Estimates, from a fitted model

# ML-estimated thermal conductivity [W/(m K)]; ML-estimated formation enthalpy [eV/atom]
CrSnTe3: 1.20 -0.31
ZnTe2As6 (P-62m, No. 189): 1.66 -0.14
P2Au: 2.69 -0.13
Eu2B5IO9: 3.27 -2.8
NiTi2O5: 3.89 -2.8
RbHoF4: 2.21 -4.0
CsIn(SeO4)2: 2.16 -1.3
MnMgO2: 8.7 -2.6